Mg₆PdPt₂ (space group P3̄m1, no. 164)
functional: ML-DFT (r2SCAN)
plasma frequency: 6.1 eV

K₂Au₃ (space group Immm, no. 71)
functional: ML-DFT (r2SCAN)
plasma frequency: 4.4 eV